| compound | method | remark | unrelaxed work of separation [J/m²] |
|---|---|---|---|
| Hf3Os/a-HfSiO4 interface | ML-DFT (r2SCAN) | a learned potential made the glass | 2.8 |